Wherever a method is named below, the value is a machine-learned estimate of what it would give, not a calculation or measurement. Some random noise has been added.

Estimated interface segregation energy (referenced to the dopant inside the semiconductor, negative if the best interface site attracts it) for one Ru atom in an interstitial position sitting between the Lu film and the SiGe(001) surface (remark: an idealized interface) (ML-predicted r2SCAN): about -1.6 eV.
According to ML-predicted r2SCAN, the segregation energy (minimum dopant energy over interface sites minus its energy within the semiconductor) for a single Cr interstitial at an interface site in the Nb (bcc)/Si(110) stack (remark: an idealized interface) equals about -2.70 eV.
When Li (bcc) on Ge(111) with the Au interstitial at the interface (remark: an idealized interface) is treated with ML-predicted r2SCAN, the bulk-to-interface segregation energy is -3.33 eV.
We report the ML-predicted r2SCAN segregation energy (dopant energy at the best interface site minus that inside the semiconductor) for the Mo3Ge/Ge(001) interface with one Al atom in place of a host Ge atom (remark: an idealized interface) as -0.8 eV.
The ML-predicted r2SCAN prediction for the dopant segregation energy (positive if the dopant prefers the semiconductor interior to every interface site) of Na at an interstitial site at the interface of amorphous HfO1.22N0.52 on SiGe(001) (remark: an idealized interface; a learned potential made the glass) is -3.0 eV.
As for Ga occupying one Si site at the plane of contact between TaGe2 and Si(110) (remark: an idealized interface), the segregation energy with ML-predicted r2SCAN comes out at -0.8 eV.
Result for a substitutional Bi atom at an interface site in the YSb/Si(001) stack (remark: an idealized interface), ML-predicted r2SCAN level, interface segregation energy (referenced to the dopant inside the semiconductor, negative if the best interface site attracts it): -1.9 eV.
The ML-predicted r2SCAN value of the bulk-to-interface transfer energy (dopant energy at the best interface site minus that in the semiconductor) for the Pd (fcc)/Si(110) heterointerface hosting P on a host lattice site (remark: an idealized interface) is about -1.8 eV.
